Machine-learning estimates, not calculations

At the estimated HSE06 level, a complex of substitutional Si on the O sublattice and Ta in place of one Hf atom in monoclinic HfO2 shows a neutral binding energy of 2.25 eV.